Surrogate-model predictions

## Si, complex formed by Co at an interstitial site and vanadium at an interstitial site
estimated HSE06 results
complex binding energy for neutral defects (> 0 is attractive): 0.93 eV

## monoclinic HfO2, C_i interstitial beside Ba substituting for Hf
ML-estimated HSE06 results
remark: shallow levels aren't counted
-3/-4 level, VBM-referenced: 4.27 eV